Neural-network predictions for known or invented materials (not simulated directly):

At the ML-r²SCAN+rVV10 with HSE06 band edges level, Cmcm potassium cuprate(III) (010) with a R-3m cadmium chloride (0001) overlayer shows a valence-band edge of CdCl<sub>2</sub> above that of KCuO<sub>2</sub> of -3.65 eV.
At the ML-HSE06+SOC level, a magnesium sulfide/Ga<sub>0.625</sub>In<sub>0.375</sub>P heterostructure, strained to Ge (110) (remark: this method failed a lab check) shows a valence-band edge of MgS above that of In<sub>0.375</sub>Ga<sub>0.625</sub>P of -2.14 eV.
According to ML-DFT-r2SCAN, amorphous Sb77Sc23 oxide (remark: a learned potential made the glass) has a predicted gap with tail states of 2.68 eV.
According to ML-DFT-r2SCAN, LiIn(SeO<sub>4</sub>)<sub>2</sub> (No. 12) has a modulus of elasticity in shear of 28.4 GPa.